Learned estimates of DFT results (not first-principles results).

[ML-r2SCAN and r2SCAN+rVV10] Li2Ga2Te3S in C2: ionic permittivity = 2.66
[ML-r2SCAN+U and HSE06] ZnMnGeO4 in P4122: ionic permittivity = 7.5
[ML-r2SCAN and r2SCAN+rVV10] Y₂Br₃ in C2/m: ionic permittivity = 2.86
[ML-r2SCAN meta-GGA] Mg₂Ge in Fm3̄m: ionic permittivity = 6.8
[ML-r2SCAN meta-GGA] SrCu₂GeSe₄ in I4̄2m: ionic permittivity = 4.04
[ML-r2SCAN+U and HSE06] AsMn₂TaO₆ in R3: ionic permittivity = 27.0
[ML-r2SCAN and HSE06] Cs₂Na₂SiSn₃S₁₁ in C2: ionic permittivity = 4.20
[ML-r2SCAN meta-GGA] Ta₄Ag₂O₁₁ in R3̄c: ionic permittivity = 75
[ML-r2SCAN meta-GGA] ZrCrCuS₄ in Fmmm: ionic permittivity = 9.4
[ML-r2SCAN meta-GGA] Cu₃Ho₂NaS₅ in P6₃/mmc: ionic permittivity = 7.1
[ML-r2SCAN+U and HSE06] HfSiO₉P₂ in P4/ncc: ionic permittivity = 4.19
[ML-r2SCAN meta-GGA] Zn₄KAs₃O₁₂ in R3: ionic permittivity = 4.9
[ML-r2SCAN meta-GGA] TlAc3O6 in R-3: ionic permittivity = 11.6
[ML-r2SCAN meta-GGA] InYCO in P6₃mc: ionic permittivity = 14.5
[ML-r2SCAN meta-GGA] Zn₂HfBa₃S₂O₁₃ in C2: ionic permittivity = 8.7
[ML-r2SCAN meta-GGA] Ti₂PtSr₈O₁₄ in C2: ionic permittivity = 17.4
[ML-r2SCAN meta-GGA] Ca2Zr3S8 in C2/m: ionic permittivity = 14.9
[ML-r2SCAN meta-GGA] ScSbTe₂O₁₀ in P2₁: ionic permittivity = 7.3
[ML-r2SCAN+U and HSE06] Mn₈BiLa₃O₂₀ in Fmm2: ionic permittivity = 15.7
[ML-r2SCAN meta-GGA] HgCd₇Zn₈Te₂S₁₄ in Cm: ionic permittivity = 4.32
[ML-r2SCAN+U and HSE06] BaNi₂V₂O₈ in P1̄: ionic permittivity = 6.9
[ML-r2SCAN+U and HSE06] CrLiC₂O₆ in C2/c: ionic permittivity = 4.33
[ML-r2SCAN and r2SCAN+rVV10] AlHg₂AgSe₄ in Cm: ionic permittivity = 7.9
[ML-r2SCAN meta-GGA] MgSiO3 in Imma: ionic permittivity = 10.6
[ML-r2SCAN and HSE06] YBHO₄ in I4̄2d: ionic permittivity = 5.9
[ML-r2SCAN meta-GGA] InIO₃ in R3m: ionic permittivity = 8.0
[ML-r2SCAN+U and HSE06] Co₂Ac₃NaO₉ in P321: ionic permittivity = 19.4
[ML-r2SCAN meta-GGA] HfTb₂S₅ in Pnma: ionic permittivity = 9.2
[ML-r2SCAN meta-GGA] ZnBeO2 in Cm: ionic permittivity = 4.7
[ML-r2SCAN meta-GGA] HgSi₂O₅ in Pbam: ionic permittivity = 8.4
[ML-r2SCAN meta-GGA] VRb₃O₄ in C2/c: ionic permittivity = 5.0
[ML-r2SCAN meta-GGA] CdP4 in P21/c: ionic permittivity = 9.2